Estimates for ideal, clean interfaces

ML-estimated r²SCAN+rVV10 run on TiSi2(010) [Cmcm] on a TiC(100) substrate finished: work of separation = 2.9 J/m^2
ML-estimated r²SCAN+rVV10 run on Fm-3m Au(111) on R-3m NaLuS2(10-14) (remark: this method failed a lab check: work of separation) finished: work of separation = 0.8 J/m^2
ML-estimated r²SCAN+rVV10 run on Ra(110) on a K3Sb(0001) substrate (remark: this method failed a lab check: work of separation) finished: work of separation = 0.3 J/m^2
ML-estimated r²SCAN+rVV10 run on Pnma ThSe2(101) on Fm-3m BaS(100) finished: work of separation = 0.3 J/m^2
ML-estimated r²SCAN+rVV10 run on P63/mmc Mo2GaC(0001) on I4/mmm Ca4P2O(101) (remark: this method failed a lab check: work of separation) finished: work of separation = 2.2 J/m^2
ML-estimated r²SCAN+rVV10 run on Ni3Ge(100) on an Au(111) substrate finished: work of separation = 3.7 J/m^2
ML-estimated r²SCAN+rVV10 run on MgAu(111) on a Co2MnAl(111) substrate finished: work of separation = 2.8 J/m^2
ML-estimated r²SCAN+rVV10 run on Cu2CdSiTe4(001) on a cubic CuI(100) substrate finished: work of separation = 0.8 J/m^2
ML-estimated r²SCAN+rVV10 run on hexagonal La(0001) on a Bi2Te2S(0001) substrate (remark: this method failed a lab check: work of separation) finished: work of separation = 1.8 J/m^2
ML-estimated r²SCAN+rVV10 run on Zr2Se(100) on a PdTe2(0001) substrate finished: work of separation = 1.5 J/m^2
ML-estimated r²SCAN+rVV10 run on Cmc21 Ag2GeS3(010) on Pnnm OsSb2(010) finished: work of separation = 0.9 J/m^2
ML-estimated r²SCAN+rVV10 run on Ir2Si(001) on a CuAu(110) substrate finished: work of separation = 3 J/m^2
ML-estimated r²SCAN+rVV10 run on Fm-3m NiSi2(110) on P4/mbm Ta3B2(100) finished: work of separation = 3.6 J/m^2
ML-estimated r²SCAN+rVV10 run on P4/nmm ZrS(001) on P-4m2 Ga2AsP(001) [zincblende (100)] (remark: this method failed a lab check: work of separation) finished: work of separation = 0.4 J/m^2
ML-estimated r²SCAN+rVV10 run on ZrGe(110) on a Mg(10-10) substrate finished: work of separation = 1.6 J/m^2
ML-estimated r²SCAN+rVV10 run on BaMg2Bi2(0001) on a NbFeSb(110) substrate finished: work of separation = 1.5 J/m^2
ML-estimated r²SCAN+rVV10 run on HfSi2(021) on a ThGe(100) substrate finished: work of separation = 1.8 J/m^2
ML-estimated r²SCAN+rVV10 run on P-6m2 MoP(10-11) on P42/mmc PtS(110) (remark: this method failed a lab check: work of separation) finished: work of separation = 2.3 J/m^2
ML-estimated r²SCAN+rVV10 run on V6C5(0001) on a ZrSi2(010) substrate finished: work of separation = 4.4 J/m^2
ML-estimated r²SCAN+rVV10 run on BaMg2Sb2(0001) on a RuGa2(001) substrate finished: work of separation = 1.6 J/m^2
ML-estimated r²SCAN+rVV10 run on PaIr3(110) on an AgInS2(110) substrate (remark: this method failed a lab check: work of separation) finished: work of separation = 2.5 J/m^2
ML-estimated r²SCAN+rVV10 run on R-3m SmSI(0001) on F-43m AlP(100) finished: work of separation = 0.3 J/m^2
ML-estimated r²SCAN+rVV10 run on Pm-3n Cr3Si(100) on Fd-3m ZnRh2O4(100) (remark: this method failed a lab check: work of separation) finished: work of separation = 4.7 J/m^2
ML-estimated r²SCAN+rVV10 run on YAg(100) on a Ca2Nb2O7(110) substrate (remark: this method failed a lab check: work of separation) finished: work of separation = 1.6 J/m^2